Estimated by a model fitted to DFT

Calculations on NiTe2 (0001) (P-3m1)/NiB (010) (Cmcm) with surrogate r²SCAN+rVV10 yield a work of separation W_sep of 1.27 J/m2.
Calculations on Ga2O3 (100) (β-gallia structure) with an AgMg (110) overlayer with surrogate r²SCAN+rVV10 (remark: this method failed a lab check: a work of adhesion's change between two substrates) yield a work of separation W_sep of 0.79 J/m2.
Calculations on Fm-3m Th(100) on P-6m2 WN(0001) with surrogate r²SCAN+rVV10 yield a work of separation W_sep of 5.22 J/m2.
With surrogate r²SCAN+rVV10, we obtain for BaWO4 (001) (scheelite structure) with an Ag (001) overlayer (remark: this method failed a lab check: a work of adhesion's change between two substrates) a work of separation W_sep of 0.5 J/m2.
With surrogate r²SCAN+rVV10, we obtain for Fe (110) (Im-3m)/Ca2AsI (10-14) (R-3m) (remark: this method failed a lab check: work of separation) a work of separation W_sep of 1.47 J/m2.
With surrogate r²SCAN+rVV10, we obtain for Fm-3m Co2FeAl(100) on P4/mmm TaRu(101) a work of separation W_sep of 4.65 J/m2.
With surrogate r²SCAN+rVV10, we obtain for TiSi (210) (Pnma)/YB2 (10-11) (P6/mmm) a work of separation W_sep of 2.22 J/m2.
With surrogate r²SCAN+rVV10, we obtain for ScPt3 (111) (Pm-3m)/MgMoN2 (0001) (P63/mmc) (remark: this method failed a lab check: work of separation) a work of separation W_sep of 3.23 J/m2.
Calculations on Cu3Al (100) (Pmmn)/TiS2 (0001) (P-3m1) with surrogate r²SCAN+rVV10 (remark: this method failed a lab check: work of separation) yield a work of separation W_sep of 1.15 J/m2.
Calculations on Bi4Se3 (0001) (R-3m)/MoN (11-20) (P63mc) with surrogate r²SCAN+rVV10 yield a work of separation W_sep of 1.74 J/m2.
Calculations on GeF2 (100) (P212121)/InBO3 (10-14) (R-3c) with surrogate r²SCAN+rVV10 yield a work of separation W_sep of 0.78 J/m2.
Calculations on Si-ended CoSi (111) (FeSi structure) with an Al (001) overlayer with surrogate r²SCAN+rVV10 (remark: this method has passed no lab check, and failed one on pairs that react) yield a work of separation W_sep of 3.08 J/m2.
With surrogate r²SCAN+rVV10, we obtain for BaTiO3 (010) (Amm2)/Si3N4 (10-10) (P63/m) a work of separation W_sep of 1.72 J/m2.
Calculations on HfO2 (001) (P42/nmc)/HfS3 (001) (P21/m) with surrogate r²SCAN+rVV10 yield a work of separation W_sep of 0.34 J/m2.
With surrogate r²SCAN+rVV10, we obtain for TiSi2 (111) (Fddd)/HfS3 (001) (P21/m) (remark: this method failed a lab check: work of separation) a work of separation W_sep of 0.39 J/m2.
Calculations on SrRuO3 (010) (Pnma)/CaSnO3 (10-14) (R-3) with surrogate r²SCAN+rVV10 (remark: this method failed a lab check: work of separation) yield a work of separation W_sep of 1.45 J/m2.
With surrogate r²SCAN+rVV10, we obtain for V-ended V3Si (001) (A15 structure) with a Fe (110) overlayer (remark: this method has passed no lab check, and failed one on pairs that react) a work of separation W_sep of 4.94 J/m2.
With surrogate r²SCAN+rVV10, we obtain for CdSnP2 (101) (I-42d)/MnO (100) (Fm-3m) a work of separation W_sep of 0.82 J/m2.
With surrogate r²SCAN+rVV10, we obtain for CoPt (001) (P4/mmm)/Y2C (0001) (R-3m) a work of separation W_sep of 3.96 J/m2.
With surrogate r²SCAN+rVV10, we obtain for SrO (110) (rock salt structure) with a RuAl (110) overlayer (remark: this method failed a lab check: a work of adhesion's change between two substrates) a work of separation W_sep of 1.46 J/m2.
With surrogate r²SCAN+rVV10, we obtain for P63/mmc Hf2S(10-12) on P4/mmm K2PdCl4(111) (remark: this method failed a lab check: work of separation) a work of separation W_sep of 1.95 J/m2.
With surrogate r²SCAN+rVV10, we obtain for GaN (10-10) (P63mc)/SrCaSn (100) (Pnma) a work of separation W_sep of 1.61 J/m2.
Calculations on CoGe (110) (C2/m)/BaMg2Sb2 (0001) (P-3m1) with surrogate r²SCAN+rVV10 (remark: this method failed a lab check: work of separation) yield a work of separation W_sep of 1.64 J/m2.
Calculations on CaWO4 (001) (scheelite structure) with a Cu (001) overlayer with surrogate r²SCAN+rVV10 (remark: this method failed a lab check: a work of adhesion's change between two substrates) yield a work of separation W_sep of 0.63 J/m2.